# Machine-learning estimates for real and hypothetical materials

* ScRh4Zn8 in Pma2: ML-r2SCAN meta-GGA ρ × λ (best axis) 12 ×10⁻¹⁶ Ω m²
* Sr2Au3GaSb4 in P-4m2: ML-r2SCAN+rVV10 ρ × λ (best axis) 16 ×10⁻¹⁶ Ω m²
* Mn6FeCo in P4/mmm: ML-r2SCAN meta-GGA ρ × λ (best axis) 18 ×10⁻¹⁶ Ω m²
* SrMg4Zn in Pmma: ML-r2SCAN meta-GGA ρ × λ (best axis) 14 ×10⁻¹⁶ Ω m²